Approximate values from a learned model for known or invented materials (not first-principles results)

Compound; Symmetry; Method; Result
FeBa₂O₄; P2₁/c; ML-r²SCAN+U and HSE06; low-frequency dielectric constant 17.8
Ba₃C₂S₄; Immm; ML-HSE06 hybrid DFT; estimated bandgap energy 2.32 eV